These calculated values have been blurred a little, so none is exact

| Compound | Space group | Case | Theory | Remark | Result |
|---|---|---|---|---|---|
| monoclinic Ga2O3 | - | one Fe atom in place of a host Ga atom adjacent to substitutional N on the O site | approximate HSE06 | the host may rearrange around Fe_Ga–N_O(+4); Fe_Ga–N_O(+4) may not be converged | binding energy associated with Fe_Ga(0) + N_O(+4) → Fe_Ga–N_O(+4) -0.04 eV |
| polar orthorhombic HfO2 | - | Zr_Hf substitutional defect adjacent to Si substituting for Hf | approximate HSE06 | - | binding energy of the 0 complex -0.3 eV |
| α-quartz SiO2 | - | complex of one Sn atom in place of a host Si atom and Li at an interstitial site at nearest-neighbour separation | approximate HSE06 | - | binding energy (positive if they attract) (Fermi level at mid-gap) 0.34 eV |
| Si-I | - | first-neighbour pair formed by substitutional S on the Si site and a single Si interstitial | approximate HSE06 | S_Si–Si_i(0) has rearranged away from the named sites | binding energy when E_F lies at mid-gap 3.75 eV |
| alpha-Al2O3 | R-3c | F at a site normally held by O in the first coordination shell of a single Hf atom replacing Al | approximate HSE06 | - | pair binding energy (F_O(-1) + Hf_Al(-1) → F_O–Hf_Al(-2)) 2.79 eV |
| HfZrO4 | Pc | N_O-W_Hf pair, an ordered alloy | approximate HSE06 | some electrons of N_O–W_Hf(-4) may be the host's own; some electrons of W_Hf(-3) may be the host's own; a level of N_O–W_Hf may be missing | association energy for N_O(-1) + W_Hf(-3) → N_O–W_Hf(-4) -0.18 eV |